# ML estimates (not first-principles results)

[ML-r2SCAN meta-GGA] Nd6Ca6Te3F26(10-14) surface in #166, from the bulk band edges (remark: 4f levels left out): ionization potential = 4.21 eV
[ML-r²SCAN+rVV10] film of RuAl(110) on ZnAl2O4(001) (remark: this method failed a lab check): work of separation = 1.10 J m⁻²
[ML-r²SCAN+U] CuB2O4 in P21/c: shear modulus G = 106 GPa
[ML-r2SCAN meta-GGA] LaRu2/H-terminated diamond(100): interfacial energy γ = 1.04 J m⁻²
[ML-r2SCAN meta-GGA] Al3NiTi2(01-12) surface in #166: E_surf = 2.00 J m⁻²
[ML-r²SCAN+rVV10] fcc Ac(100)/cubic RbHgF3(110) junction (remark: this method failed a lab check): work of separation = 4.36 J m⁻²
[ML-r²SCAN+rVV10] In2ZnSe4 in #1: shear modulus G = 19.4 GPa
[ML-r2SCAN meta-GGA] GeGaSn in #64: bulk elastic modulus = 56 GPa
[ML-r2SCAN meta-GGA] Al20Cr2La in #227, aluminum–chromium anti-site defect pair, charge: 0: formation energy of a close antisite pair = 1.53 eV
[ML-GW (G0W0 from HSE06)] Mo3Hg5Zn3BeSe14 in #2: predicted band gap = 1.20 eV
[ML-r²SCAN+rVV10] hexagonal Sm(0001)/hexagonal Ta2AlC(0001) junction (remark: this method failed a lab check): work of separation = 3.35 J m⁻²
[ML-HSE06 with spin-orbit coupling where it matters, averaged at 300 K] ThLiRbTe3 in #63, carriers: both: average hole effective mass (HSE06) = 0.95 m_0